crystal & space group & system & method & remark & result \\
\hline
(111) Cu$_{2}$NiHf surface & #139 & - & ML-r2SCAN+rVV10 & - & work function Φ 4.3 eV \\
B$_{13}$H$_{15}$Pt$_{4}$As & #4 & - & ML-r2SCAN+rVV10 & - & electron effective mass m* 1.9 m₀ \\
(13$\bar{3}$) Ni$_{6}$B surface & #15 & - & ML-RPBE & - & work function Φ 4.7 eV \\
Sc$_{6}$Nd$_{4}$AsP$_{2}$N$_{5}$ & #99 & - & ML-r²SCAN & 4f levels left out & estimated energy band gap 0.0 eV \\
MnTlKSi$_{4}$O$_{10}$ & #1 & - & ML-r2SCAN+U and HSE06 & - & electronic part of the relative permittivity (ε$_{el}$) 2.7 \\
(11$\bar{2}$0) NiTc$_{2}$Zr$_{3}$ surface & #164 & - & ML-r²SCAN & - & work function Φ 4.1 eV \\
(001) SnAu$_{2}$SrSe$_{4}$ surface & #114 & - & ML-r²SCAN & - & ionization potential (IP) 6.0 eV \\
BaGeTeO$_{6}$ & #188 & - & ML-HSE & - & electronic part of the relative permittivity (ε$_{el}$) 3.1 \\
(11$\bar{2}$0) ThSi$_{6}$S$_{8}$ surface & #148 & - & ML-RPBE & - & OH adsorption energy using the revised PBE functional of Hammer, Hansen and Nørskov -0.5 eV \\
InRu deposited on a-ZrO$_{2}$ & - & - & ML-r²SCAN & a learned potential made the glass & unrelaxed W$_{ad}$ 0.5 J m-2 \\
(100) IrLaCa$_{2}$ surface & #38 & - & ML-RPBE & - & RPBE ΔE$_{ads}$(*N) -1.0 eV \\
Bi$_{2}$CaSr$_{3}$Te & #44 & - & ML-r²SCAN & without LO-TO splitting & ω$_{max}$(Γ) 196 cm-1 \\
Li$_{2}$SiO$_{3}$(100)/NiAl(110) interface & - & - & ML-r2SCAN+rVV10 with HSE06 band edges & - & Φ$_{Bn}$ 3.2 eV \\
amorphous Te$_{47}$Se$_{31}$Ti$_{22}$ & - & - & ML-r2SCAN+rVV10 & a learned potential made the glass & mass density ρ$_{m}$ 5.0 g cm⁻³ \\
CaCuSeCl & P4/nmm & - & ML-HSE & - & electronic part of the relative permittivity (ε$_{el}$) 5.1 \\
ULi$_{8}$Se$_{6}$ & #148 & substitutional N impurity at the Se site (NSe) & ML-r2SCAN+rVV10 with HSE06 band edges & further charges may be stable & (0/−) defect level above the top of the valence band 1.0 eV \\
Ti$_{2}$GeO$_{6}$ & #150 & - & ML-r2SCAN+rVV10 & - & compression modulus 241 GPa \\
PuNpPa2Mo2O12 & P-3m1 & neutral O vacancy, O-rich & ML-r²SCAN & - & ΔE$_{f}$ 5.6 eV \\
R3c BiAlO3(11-20) on P21/c TaON(111) & - & - & ML-r2SCAN+rVV10 with HSE06 band edges & - & barrier height for holes going from BiAlO$_{3}$ to TaON -0.8 eV \\
amorphous Si$_{0.73}$B$_{0.14}$Ca$_{0.13}$O$_{0.86}$N$_{0.62}$ & - & - & ML-r2SCAN+rVV10 & a learned potential made the glass & elastic modulus (E) 113 GPa \\
Sn$_{12}$CaCs$_{10}$ & #217 & - & ML-r2SCAN+rVV10 & - & rigidity modulus 7 GPa \\
(001) PdCuRbSe$_{5}$ surface & #11 & - & ML-r²SCAN & - & ionization potential (IP) 3.6 eV \\
P4/mmm MnPd(001) on Pa-3 MgSe2(100) & - & - & ML-r2SCAN+rVV10 & this method failed a lab check & ideal work of separation (W$_{sep}$) 2.2 J m-2 \\
amorphous Se$_{35}$Ge$_{31}$Si$_{23}$S$_{11}$ & - & - & ML-HSE & a learned potential made the glass & estimated energy gap excluding band tails 2.0 eV \\